Estimates for ideal, clean interfaces

[ML-predicted r²SCAN+rVV10] P6_3/mmc MoTe2(0001) with a Pm-3m YMg(111) overlayer (remark: this method failed a lab check: work of separation): work per unit area to separate the interface into two free surfaces = 1.1 J/m^2
[ML-predicted r²SCAN+rVV10] F-43m GaAs(110) on Cmcm TlI(001): work per unit area to separate the interface into two free surfaces = 0.4 J/m^2
[ML-predicted r²SCAN+rVV10] Cmcm LaRh(010) on Pm-3m TaIr3(100): work per unit area to separate the interface into two free surfaces = 3.3 J/m^2
[ML-predicted r²SCAN+rVV10] P4_2/mnm GeO2(110) with a R-3m CdCN2(01-12) overlayer: work per unit area to separate the interface into two free surfaces = 0.8 J/m^2
[ML-predicted r²SCAN+rVV10] Fm-3m Al(110) on C2/m Nb6C5(11-1): work per unit area to separate the interface into two free surfaces = 3 J/m^2
[ML-predicted r²SCAN+rVV10] R-3m CaCN2(11-20) with a Fdd2 Ba3P4(010) overlayer: work per unit area to separate the interface into two free surfaces = 0.9 J/m^2
[ML-predicted r²SCAN+rVV10] P6_3/mmc Co(10-11) with a Pm-3m TbZn(100) overlayer: work per unit area to separate the interface into two free surfaces = 3.7 J/m^2
[ML-predicted r²SCAN+rVV10] F-43m CdS(110) with a P6_3/m Ti3Se4(10-10) overlayer (remark: this method failed a lab check: work of separation): work per unit area to separate the interface into two free surfaces = 0.9 J/m^2
[ML-predicted r²SCAN+rVV10] F-43m CuCl(110) on F-43m ZnTe(110): work per unit area to separate the interface into two free surfaces = 0.2 J/m^2
[ML-predicted r²SCAN+rVV10] Pa-3 ZnSe2(110) with a P4/nmm TaMoN(001) overlayer (remark: this method failed a lab check: work of separation): work per unit area to separate the interface into two free surfaces = 1.4 J/m^2
[ML-predicted r²SCAN+rVV10] Bi(0001)/fluorite-type PbF2(110) (remark: this method failed a lab check: a work of adhesion's change between two substrates): reversible work per unit area to separate the interface into two free surfaces = 0.2 J/m^2
[ML-predicted r²SCAN+rVV10] I4_1/amd ScVO4(101) with a Pm-3m HoRh(100) overlayer (remark: this method failed a lab check: work of separation): work per unit area to separate the interface into two free surfaces = 2.3 J/m^2
[ML-predicted r²SCAN+rVV10] Cmcm NiB(111) with a Pm-3m TaIr3(100) overlayer: work per unit area to separate the interface into two free surfaces = 5 J/m^2
[ML-predicted r²SCAN+rVV10] I-42d SiO2(001) on P-3m1 Li2CeP2(0001): work per unit area to separate the interface into two free surfaces = 1.8 J/m^2
[ML-predicted r²SCAN+rVV10] I4/mcm Co2B(101) with a C2/m TiO(20-1) overlayer: work per unit area to separate the interface into two free surfaces = 3.5 J/m^2
[ML-predicted r²SCAN+rVV10] Re(0001) on B-ended MoB2(0001) (rhombohedral MoB2 structure) (remark: this method has passed no lab check, and failed one on pairs that react): reversible work per unit area to separate the interface into two free surfaces = 4.6 J/m^2
[ML-predicted r²SCAN+rVV10] C2/m Pt3Si(11-1) on P4/nmm SrHCl(001) (remark: this method failed a lab check: work of separation): work per unit area to separate the interface into two free surfaces = 0.5 J/m^2
[ML-predicted r²SCAN+rVV10] Pnnm RuSb2(101) with a Fddd InOF(011) overlayer: work per unit area to separate the interface into two free surfaces = 1.2 J/m^2
[ML-predicted r²SCAN+rVV10] P63/mmc Pt2B(0001) on Cmcm CrB(010): work per unit area to separate the interface into two free surfaces = 4.1 J/m^2
[ML-predicted r²SCAN+rVV10] Pnma Mg2SiO4(100) with a Pbcn W2C(101) overlayer (remark: this method failed a lab check: work of separation): work per unit area to separate the interface into two free surfaces = 1.8 J/m^2
[ML-predicted r²SCAN+rVV10] F-43m SiC(110) on I-42m Cu2CdGeTe4(110): work per unit area to separate the interface into two free surfaces = 1.2 J/m^2
[ML-predicted r²SCAN+rVV10] Fm-3m K2S(111) with a Fm-3m Cu(111) overlayer (remark: this method failed a lab check: work of separation): work per unit area to separate the interface into two free surfaces = 0.4 J/m^2
[ML-predicted r²SCAN+rVV10] Pnma SrH2(100) on P63mc CdS(10-10): work per unit area to separate the interface into two free surfaces = 1 J/m^2
[ML-predicted r²SCAN+rVV10] Fm-3m LaH2(110) with a Pnma Pt2Ge3(201) overlayer: work per unit area to separate the interface into two free surfaces = 1.9 J/m^2
[ML-predicted r²SCAN+rVV10] P-42_1m BaS3(001) with a P4/mbm KAlF4(001) overlayer: work per unit area to separate the interface into two free surfaces = 0.2 J/m^2
[ML-predicted r²SCAN+rVV10] Mo(110)/Al-terminated aluminium diboride-type AlB2(0001) (remark: this method has passed no lab check, and failed one on pairs that react): reversible work per unit area to separate the interface into two free surfaces = 4.7 J/m^2
[ML-predicted r²SCAN+rVV10] Im-3m Ta(100) with a Cmcm TaB(010) overlayer: work per unit area to separate the interface into two free surfaces = 7.2 J/m^2
[ML-predicted r²SCAN+rVV10] R-3 Ba2BiSbO6(0001) with an Im-3m Mo(110) overlayer (remark: this method failed a lab check: work of separation): work per unit area to separate the interface into two free surfaces = 1.4 J/m^2
[ML-predicted r²SCAN+rVV10] Fd-3m C(110) with a C2/m BaBiO3(111) overlayer: work per unit area to separate the interface into two free surfaces = 2.4 J/m^2
[ML-predicted r²SCAN+rVV10] P4132 Ta3Al2C(100) on Pnma Ca2Sn(100) (remark: this method failed a lab check: work of separation): work per unit area to separate the interface into two free surfaces = 2 J/m^2
[ML-predicted r²SCAN+rVV10] F-43m TbNiSb(100) with an I-42m Cu2CdSiTe4(001) overlayer: work per unit area to separate the interface into two free surfaces = 1.3 J/m^2
[ML-predicted r²SCAN+rVV10] Pt3Sn(111)/TaN-terminated ε-Fe2N-type Ta2N(11−21) (remark: this method has passed no lab check, and failed one on pairs that react): reversible work per unit area to separate the interface into two free surfaces = 3.9 J/m^2